Learned estimates of DFT results for possibly hypothetical materials

Formula & Symmetry & Method & Position of the strongest infrared absorption band [cm-1] \\
\hline
CsMnAgPSe4 & R-3 & ML-PBEsol+U & 395 \\